Output of a DFT surrogate for real and hypothetical materials (not simulated directly)

Q: What does ML-DFT (r2SCAN) give for Ba3HfTa4O15 (Pc)?
A: The hole effective mass is 4 m_0.

Task: estimate the ML-r2SCAN+rVV10 result for R-3m KHoS2(0001) on I4mm BaSrTi2O6(110) [perovskite (100)] (remark: this method failed a lab check).
Answer: ideal work of separation (W_sep) 0.6 J m⁻²

Q: What does ML-DFT (r2SCAN) give for Va(O)× in rhombohedral Ga4TeFe3O14 (R3m, no. 160) (O-rich)?
A: The defect formation energy is 1.0 eV.

Task: estimate the ML-DFT (r2SCAN) result for monoclinic MoMnRbO4F (C2/c, no. 15).
Answer: incompressibility 41 GPa